The standard ML-estimated fundamental band gap of KFeHg3Cl10 is 2.99 eV.
We take the ML-estimated band gap of Ag0.02Li0.98HoS2 to be 3.46 electron-volts.
Mn0.4Cd0.6Cl (manganese cadmium chloride) has an ML-estimated fundamental band gap that is 3.4 eV.
ZrS1.2O1.8 [P21/m]: ML-estimated band gap = 3.4 electron volts